Properties predicted by machine learning for possibly hypothetical materials (not simulated directly)

Within ML-DFT-r2SCAN, V and W on each other's sites in V2WO8 in Cm (charge: 0) is found to have a ΔE for site exchange of a nearby atom pair of 0.01 eV.
Zr and Ge on each other's sites in Zr2GeO6 in P4_2/nmc (charge: 0) was studied in ML-DFT-r2SCAN, where its ΔE for site exchange of a nearby atom pair equals 1.84 eV.
Within ML-DFT-r2SCAN, La and Hf on each other's sites in La2HfO5 in Pnma (charge: 0) is found to have a ΔE for site exchange of a nearby atom pair of 2.18 eV.
Sb and Se on each other's sites in Sc4GeSbSe2 in P-6m2 (charge: 0) was studied in ML-DFT-r2SCAN, where its ΔE for site exchange of a nearby atom pair equals 0.02 eV.
H and O on each other's sites in C19H16ClNO3 in P21 (charge: 0) was studied in ML-r2SCAN+rVV10, where its ΔE for site exchange of a nearby atom pair equals 1.58 eV.
Ca and Ag on each other's sites in CaAgAs in P6_3/mmc (charge: 0) was studied in ML-r2SCAN+rVV10, where its ΔE for site exchange of a nearby atom pair equals 2.45 eV.
Bi and Si on each other's sites in Fe2BiSi in P4/mmm (charge: 0) was studied in ML-DFT-r2SCAN, where its ΔE for site exchange of a nearby atom pair equals 1.41 eV.
N and Ge on each other's sites in Sr7Ge3N2 in Cmmm (charge: 0) was studied in ML-DFT-r2SCAN, where its ΔE for site exchange of a nearby atom pair equals 2.18 eV.
Within ML-DFT-r2SCAN, N and C on each other's sites in C12H11ClN4O4 in P-1 (charge: 0) is found to have a ΔE for site exchange of a nearby atom pair of 0.57 eV.
Pd and Ga on each other's sites in Pd2Ga in Pnma (charge: 0) was studied in ML-DFT-r2SCAN, where its ΔE for site exchange of a nearby atom pair equals 1.68 eV.
Within ML-DFT-r2SCAN, P and Mn on each other's sites in Mn2P in Fddd (charge: 0) is found to have a ΔE for site exchange of a nearby atom pair of 3.45 eV.
Within ML-DFT-r2SCAN, Ge and Zn on each other's sites in AlZnGe14 in P-43m (charge: 0) is found to have a ΔE for site exchange of a nearby atom pair of 0.31 eV.
Ga and Zr on each other's sites in Ca3ZrGa5 in P-62m (charge: 0) was studied in ML-DFT-r2SCAN, where its ΔE for site exchange of a nearby atom pair equals 1.69 eV.
Within ML-DFT-r2SCAN, Si and Fe on each other's sites in Fe4CoSi in P4/mmm (charge: 0) is found to have a ΔE for site exchange of a nearby atom pair of 0.51 eV.
Within ML-DFT-r2SCAN, Sb and Sr on each other's sites in Sr6Sb2N in P2_1/c (charge: 0) is found to have a ΔE for site exchange of a nearby atom pair of 4.16 eV.
Within ML-DFT-r2SCAN, Au and Zn on each other's sites in ZnAu2Br4Cl4 in Pmmn (charge: 0) is found to have a ΔE for site exchange of a nearby atom pair of 1.17 eV.
Yb and Ba on each other's sites in BaYbF4 in I4_1/amd (charge: 0) was studied in ML-DFT-r2SCAN, where its ΔE for site exchange of a nearby atom pair equals 1.03 eV.
Within ML-DFT-r2SCAN, Si and Mn on each other's sites in ThMn2Si2 in I4/mmm (charge: 0) is found to have a ΔE for site exchange of a nearby atom pair of 2.38 eV.
Within ML-DFT-r2SCAN, Ge and Nb on each other's sites in Nb3GeC in Cmcm (charge: 0) is found to have a ΔE for site exchange of a nearby atom pair of 5.33 eV.
Within ML-DFT-r2SCAN, Ni and Mo on each other's sites in Ni2Mo(CN)8 in I4/mcm (charge: 0) is found to have a ΔE for site exchange of a nearby atom pair of 3.24 eV.
Co and Ta on each other's sites in Ta2CoSe7 in C2/m (charge: 0) was studied in ML-r2SCAN+rVV10, where its ΔE for site exchange of a nearby atom pair equals 1.55 eV.
Sr and Si on each other's sites in Sr2Si in Pnma (charge: 0) was studied in ML-DFT-r2SCAN, where its ΔE for site exchange of a nearby atom pair equals 4.35 eV.
Within ML-DFT-r2SCAN, Ta and Co on each other's sites in TiTaCo in Fmmm (charge: 0) is found to have a ΔE for site exchange of a nearby atom pair of 1.49 eV.
Cu and Au on each other's sites in Cu3Au in Pm-3m (charge: 0) was studied in ML-DFT-r2SCAN, where its ΔE for site exchange of a nearby atom pair equals 0.25 eV.
Ga and Tl on each other's sites in TlGa4Sb5 in R3m (charge: 0) was studied in ML-r2SCAN+rVV10, where its ΔE for site exchange of a nearby atom pair equals -0.20 eV.
Ge and Ru on each other's sites in Ru2GeSb in Pmc2_1 (charge: 0) was studied in ML-DFT-r2SCAN, where its ΔE for site exchange of a nearby atom pair equals 2.98 eV.
Within ML-DFT-r2SCAN, Sn and Sr on each other's sites in SrPd4Sn6 in I-42m (charge: 0) is found to have a ΔE for site exchange of a nearby atom pair of 1.30 eV.
Within ML-DFT-r2SCAN, S and Sn on each other's sites in Fe4Sn2S2O13 in C2/c (charge: 0) is found to have a ΔE for site exchange of a nearby atom pair of 3.40 eV.
In and La on each other's sites in La3InSe2 in Fmmm (charge: 0) was studied in ML-r2SCAN+rVV10, where its ΔE for site exchange of a nearby atom pair equals 3.84 eV.
H and N on each other's sites in C9H10N2S in P312 (charge: 0) was studied in ML-r2SCAN+rVV10, where its ΔE for site exchange of a nearby atom pair equals 1.18 eV.
Within ML-r2SCAN+U, Ba and La on each other's sites in BaLaCu2O6 in P4/mmm (charge: 0) is found to have a ΔE for site exchange of a nearby atom pair of 0.30 eV.
Within ML-DFT-r2SCAN, As and Zr on each other's sites in Zr5As2N3 in Cmm2 (charge: 0) is found to have a ΔE for site exchange of a nearby atom pair of 6.45 eV.